Estimated by a model fitted to DFT

Formula; Method; Remark; Ideal work of separation (W_sep) [J/m²]
Fd-3m YNi2(100) on P21/m Nb2Se3(10-1); ML-estimated r²SCAN+rVV10; -; 1.77
rhombohedral Ba₂NF(10-14) with a body-centered cubic Li(100) overlayer; ML-estimated r²SCAN+rVV10; this method failed a lab check: work of separation; 0.72
Fm-3m SrTe(100) on F-43m Li2AgSb(100); ML-estimated r²SCAN+rVV10; -; 0.87
tetragonal Nb₄N₅(100) with an orthorhombic IrGe(101) overlayer; ML-estimated r²SCAN+rVV10; -; 2.22
Fd-3m Si(110) on P4/nmm BiOF(001); ML-estimated r²SCAN+rVV10; -; 1.04
rhombohedral RbTmS₂(10-14) with a tetragonal FePt(101) overlayer; ML-estimated r²SCAN+rVV10; this method failed a lab check: work of separation; 1.36
tetragonal MnIr(110) with a tetragonal MnAl(201) overlayer; ML-estimated r²SCAN+rVV10; -; 3.97
P21/m ZrTe3(001) on Fm-3m ZrO2(110); ML-estimated r²SCAN+rVV10; this method failed a lab check: work of separation; 0.45
cubic YSe(100) with a β-Ta₂N(10-10) overlayer; ML-estimated r²SCAN+rVV10; -; 1.81
orthorhombic TiSi(001) with a cubic Nb₃Sn(110) overlayer; ML-estimated r²SCAN+rVV10; -; 4.14
I-4 Ni3P(110) on Cmce Ba5Sb4(100); ML-estimated r²SCAN+rVV10; this method failed a lab check: work of separation; 1.61
A-Nd₂O₃(0001) with an orthorhombic Cu₂SnTe₃(101) overlayer; ML-estimated r²SCAN+rVV10; this method failed a lab check: work of separation; 0.56
R-3c Ga2O3(0001) on Fm-3m GeTe(111); ML-estimated r²SCAN+rVV10; -; 0.74
hexagonal PtSn(10-10) with a cubic CoGa(110) overlayer; ML-estimated r²SCAN+rVV10; -; 2.11
face-centered cubic Pd(111) with an orthorhombic PtSi(100) overlayer; ML-estimated r²SCAN+rVV10; -; 3.88
hexagonal Ti₂InN(0001) with a hexagonal TaS₂(0001) overlayer; ML-estimated r²SCAN+rVV10; -; 3.14